According to ML-r²SCAN+rVV10, Ga13ScAs14 [R3] has a Young's modulus of 105 GPa.
At the ML-r2SCAN level, CaNi5Se [P4/mmm] shows a reflectance (650 nm) of 62.9 %.
According to ML-r²SCAN+rVV10, AgAs2Se3Cl [P21/m] has a Poisson ratio of 0.326.
At the ML-r2SCAN level, Al2V4Bi4Pb7C2 [P3m1] shows a lowest plasmon of 14.7 eV.